Q: What does ML-r2SCAN give for Dy4Fe3Co9B8 (Cmm2)?
A: The intrinsic resistivity at 300 K is 61 μΩ-cm.

Q: What does ML-r2SCAN+U give for the (10-2) surface of Rb6Am2Nb3VO16 (Pc)?
A: The ionization energy is 2.71 eV.

Task: estimate the ML-r2SCAN+rVV10 result for Al17.1Hf11.4Sr5.3Si4.2O62 glass (remark: a learned potential made the glass).
Answer: E_form -3.39 eV atom⁻¹

Q: What does ML-r2SCAN+rVV10 with HSE06 band edges give for tetragonal lanthanum fluorosulfide (001) with a tetragonal pentavanadium trisilicide (100) overlayer (remark: this method failed a lab check)?
A: The n-SBH is -0.19 eV.

Task: estimate the ML-r2SCAN+rVV10 with HSE06 band edges result for ruthenium (0001) in contact with yttrium fluoride (010) (β-YF3 structure).
Answer: n-SBH 3.81 eV

Task: estimate the ML-RPBE result for the (0001) surface of V2InC (P6_3/mmc).
Answer: ΔE_ads(CH3) at the RPBE level -0.06 eV

Task: estimate the ML-r2SCAN result for a dilute Sn solute in fcc gold.
Answer: heat of solution with respect to the pure elemental solute 0.10 eV

Q: What does ML-HSE06 + SOC give for the In0.1875Al0.125Ga0.6875As/aluminum arsenide heterojunction on GaAs(110) (remark: this method failed a lab check)?
A: The conduction band offset E_c(AlAs) − E_c(In0.1875Al0.125Ga0.6875As) is 0.11 eV.